Estimates, from a fitted model

ML-estimated band gap E_g [electron-volts]:
Tl2GdNi2Cl9 (thallium gadolinium nickel chloride), 3.2
La1.8Y0.2ZnPtO6, 2.3
cubic Cd0.84Mg0.16Te (cadmium magnesium telluride) (F-43m), 1.8
Ca0.15Be0.85O (calcium beryllium oxide), 7.7
MnSi3P3, 1.1
Zn5Ga6GeS16, 3.2
InTeRu, 0.39
Y3Lu3Pt2O13 (yttrium lutetium platinum oxide), 2.5
monoclinic Ba3Nb2S9 (barium niobium sulfide) (P2_1/c), 2.0
CdTe0.97S0.03, 1.5
Mo0.97W0.03Te2, 0.9
Sr3Zn0.98Ni0.02Ta2O9, 4.4
Ca-Tm-Bi compound Ca2.7Tm1.3Bi3, 0.19
CuIn0.7Al0.3Te2, 1.3
In0.0284Ga0.6816Cu0.735Ge0.285S2, 2.2
Si0.22Ge0.78, 0.9
YCsH4, 4.0
CaLa2(CuS3)2, 1.8
orthorhombic SrScCuO3 (strontium scandium copper oxide) (Cmcm), 3.5
FeRe0.2As1.8 (iron rhenium arsenide), 0.05
Ga0.9Sb1.1Te0.3, 0.47
Cs0.1Rb1.9ZrCl4Br2, 3.8
orthorhombic RbPbI2.45Br0.55 (Pnma), 2.0
Bi2ClInSe4, 1.1